Machine-learning estimates, not calculations

With ML-estimated HSE06, we obtain for Ca on W's site next to O on Se's site in bulk 2H-WSe2 (remark: shallow levels aren't counted) a E(-2/-3) − E_VBM of 1.2 eV.

Calculations on the Ru_C-V_C complex in diamond with surrogate HSE06 yield an energy lowering upon pairing, Ru_C(0) + v_C(-1) → Ru_C–v_C(-1) of 9.84 eV.

Calculations on interstitial Na beside the O vacancy in HfSiO4 (I41/amd) with estimated HSE06 (remark: shallow levels aren't counted) yield a 0/-1 ionization level above the VBM of 5.84 eV.

With estimated HSE06, we obtain for the Hf vacancy with P at a site normally held by Zr as its nearest neighbour in HfZrO4 (Pc) (an ordered alloy) a pair binding energy at total charge +1 of 0.83 eV.

Calculations on the first-neighbour pair formed by interstitial H and a single La atom replacing Al in θ-Al2O3 with ML-HSE06 yield a complex binding energy with E_F at the conduction band's bottom of 0.26 eV.

With ML-HSE06, we obtain for the S_As-F_i pair in CuAu-type InGaAs2 (an ordered alloy) a binding energy evaluated at the conduction band's bottom of 0.51 eV.

Calculations on a nearest-neighbor pair of Se substituting for O and an In atom occupying an O site in bixbyite In2O3 with ML-HSE06 yield a binding energy for In_O(-1) + Se_O(0) → In_O–Se_O(-1) of 0.85 eV.

Calculations on a complex of H at an interstitial site and an interstitial C atom at nearest-neighbour separation in zinc-blende AlAs (F-43m) with estimated HSE06 yield a binding energy (positive if they attract) (C_i(0) + H_i(-1) → C_i–H_i(-1)) of 1.45 eV.

With ML-predicted HSE06, we obtain for interstitial potassium beside tin at a gallium site in wurtzite GaN a binding energy of the neutral pair of -0.23 eV.

With estimated HSE06, we obtain for interstitial Y atoms carrying total charge +3 in CaF2 (fluorite-type) a migration barrier of 2.92 eV.

Calculations on P at a site normally held by O paired with the N-on-O substitution at nearest-neighbour distance in monoclinic ZrO2 (P21/c) with surrogate HSE06 yield a binding energy (positive if they attract) (N_O(-1) + P_O(+5) → N_O–P_O(+4)) of 2.98 eV.

With surrogate HSE06, we obtain for substitutional N on the O sublattice beside a Br_O substitution in monoclinic HfO2 (P21/c) an equilibrium binding energy at the conduction band's bottom of 0.07 eV.

With ML-predicted HSE06, we obtain for one Mn atom in place of a host Ga atom with O substituting for As as its nearest neighbour in zinc-blende GaAs (remark: shallow levels aren't counted) a transition level above valence band (+1/0) of 0.06 eV.

Calculations on an interstitial H atom and a single Zn atom replacing Si side by side in orthorhombic Si2N2O with estimated HSE06 yield an equilibrium binding energy at the valence band's top of 0.61 eV.

With ML-HSE06, we obtain for Nb on Zn's site next to interstitial H in wurtzite ZnO an association energy for Nb_Zn(+1) + H_i(+1) → Nb_Zn–H_i(+2) of -0.43 eV.

With estimated r²SCAN, we obtain for interstitial vanadium diffusion in gallium antimonide (F$\bar{4}$3m, No. 216) (zinc-blende, q = +2) a migration barrier of 1.23 eV.